Neither calculated nor measured, every value below is a machine-learned model's estimate of what the named method would find. Some random noise has been added.

Note that the surrogate r²SCAN relaxed interfacial work of separation for W(110) bonded to NbB(010) with 7.2 Cl atoms per square nanometre in between (remark: not checked against measurements) is 0.08 J/m².
Based on surrogate HSE06, the trapping energy (energy released when the neutral cluster binds one more neutral interstitial) for the Mo_i defect held at a monovacancy with four N substituted in its first shell in diamond-cubic Ge (Fd-3m) is estimated at 1.8 eV.
For reference, the surrogate HSE06 E$_{b}$ (neutral pair from neutral constituents, > 0 is attractive) for the Pt$_{\mathrm{Si}}$–V$_{\mathrm{Ge}}$ center in zinc-blende Si$_{0.5}$Ge$_{0.5}$ (F-43m, atomically ordered alloy) is 2.4 eV.
If surrogate r²SCAN is used for an extra Cr atom between lattice sites at the interface of Mg on SiGe(110) (remark: an idealized interface), the resulting segregation energy (best interface site versus semiconductor bulk, negative values favour pile-up) is -1.0 eV.
Method: surrogate r²SCAN+rVV10; property: impurity-modified work of separation; structure: Bi(0001) deposited over 1.3e15 atoms/cm² of O on baddeleyite-type ZrO₂(001) (remark: this method failed a lab check: a work of adhesion's change between two substrates); value: 0.4 J/m².
This section concerns a Cr–As defect pair (CrSn–AsO) in cassiterite (SnO$_2$), whose binding energy (positive if they attract) (between neutral defects) in surrogate HSE06 is 0.88 eV.
For a complex of a substitutional gallium impurity at the silicon site and a substitutional lithium impurity at the germanium site (GaSi–LiGe) in zinc-blende Si0.5Ge0.5 (No. 216, an ordered alloy), the surrogate HSE06 association energy (neutral defects, > 0 is attractive) is 0.94 eV.
Modelling an interface between LaGe and Si(111) containing a single Te atom replacing Si (remark: an idealized interface) with surrogate r²SCAN, one finds that the interface segregation energy (lowest-energy interface site minus semiconductor bulk site) is -1.8 eV.
[surrogate HSE06] The interstitial trapping energy (energy before capture minus energy after, neutral charge states throughout) for the complex formed when an extra Ta atom between lattice sites joins the vacancy-dopant cluster As2V in diamond-cubic germanium is about 2.7 eV.
